None of the values below was calculated or measured; each is a machine-learned estimate of what the named method would yield. Some random noise has been added.

When the Au_Ge–Ta_i center in zincblende Si0.5Ge0.5 (ordered arrangement of the alloy atoms) is treated with surrogate HSE06 hybrid DFT, the Eb (neutral defects, energy released on pairing) is about 1.4 eV.
The surrogate HSE06 hybrid DFT functional places the E_b for neutral defects (energy released on pairing) for Co on Ge's site next to interstitial S in zinc-blende SiGe (F-43m, an ordered alloy) at 1.26 eV.
[surrogate r2SCAN meta-GGA] The relaxed work of separation for TiN(001) bonded to Ta-ended Ta2AlC(0001) with an amount of O equivalent to 0.59 ML in between (remark: not checked against measurements) is about 0.7 J m-2.
If you need the interstitial binding energy (relative to the existing neutral cluster and a distant neutral interstitial, positive if bound) for the complex formed when Zr at an interstitial site joins the vacancy-dopant cluster Be4V in diamond cubic Si (Fd-3m), surrogate HSE06 hybrid DFT gives 2.83 eV.
In the case of an extra Zr atom between lattice sites at the junction of ScAs and Si(001) (remark: an idealized interface), the bulk-to-interface segregation energy from surrogate r2SCAN meta-GGA is -1.5 eV.
The entry for the W–Nb complex (WSi–NbGe) in zinc-blende SiGe (atomically ordered alloy) records the surrogate HSE06 hybrid DFT binding energy (positive if they attract) (between neutral defects) as about 1.6 eV.
Property: relaxed interfacial work of separation; system: LaAlO3(10-14) coated with Ag(111), with Cl at 1/3 monolayer coverage at the boundary (remark: this method failed a lab check: a work of adhesion's change between two substrates); surrogate r²SCAN+rVV10 value: about 0.76 J m-2.
Next is hydrogen in an interstitial position paired with sulfur in an interstitial position in aluminium arsenide (AlAs), where surrogate HSE06 hybrid DFT puts the binding energy of the complex (positive if bound) for neutral defects at 1.7 eV.
System: Cu on Si's site next to Fe on Ge's site in zinc-blende SiGe (F-43m, an ordered alloy); functional: surrogate HSE06 hybrid DFT; binding energy (positive if they attract) (between neutral defects): 0.53 eV.
The surrogate r2SCAN meta-GGA value of the segregation energy (minimum dopant energy over interface sites minus its energy within the semiconductor) for an interface between ScGa3 and Si(110) containing the Sb_Si substitutional defect (remark: an idealized interface) is -1.1 eV.
We report the surrogate HSE06 hybrid DFT Eb (neutral pair from neutral constituents, positive = bound) for the Pd_i-P_Y complex in C-type yttrium oxide as 3.2 eV.
The surrogate r2SCAN meta-GGA segregation energy (minimum dopant energy over interface sites minus its energy within the semiconductor) for Cl at an interstitial site at the junction of Yb and Si(111) (remark: an idealized interface) is -4.22 eV.
Property: complex binding energy (neutral pair from neutral constituents, isolated defects minus complex); system: a Bi–As defect pair (BiN–AsN) in β-silicon nitride (P6_3/m, hexagonal); surrogate HSE06 hybrid DFT value: about -0.9 eV.
